# Estimates from a network trained on simulations for materials that may not exist (not first-principles results)

With ML-r2SCAN+rVV10, we obtain for Zr2MoO6 in P4/nmm a shear modulus of elasticity of 119 GPa.
Calculations on Na5Li4Y2Sb4P in P-3m1 with ML-r2SCAN yield a shear modulus of elasticity of 29 GPa.